rhodium diarsenide [No. 14] by ML-DFT (r2SCAN) → estimated E$_{gap}$ 0.37 eV